Neural-network predictions for known or invented materials.

[ML-r2SCAN+rVV10 with HSE06 band edges] monoclinic As2Te3 (001)/tetragonal ThOSe (001): valence band offset ΔE_v (positive if lower in ThOSe) = 1.1 eV
[ML-r2SCAN+rVV10 with HSE06 band edges] β-SiB3 (010)/trigonal Mg3Sb2 (0001): valence band offset ΔE_v (positive if lower in Mg3Sb2) = -0.9 eV
[ML-r2SCAN+rVV10 with HSE06 band edges] tetragonal Ba2OTe (001)/cubic CsF (110): valence band offset ΔE_v (positive if lower in CsF) = 3.9 eV
[ML-r2SCAN+rVV10 with HSE06 band edges] tetragonal AlGaAs2 (001) [zincblende (100)]/trigonal Sm2O2S (01-11) (remark: 4f levels left out): valence band offset ΔE_v (positive if lower in Sm2O2S) = 1.9 eV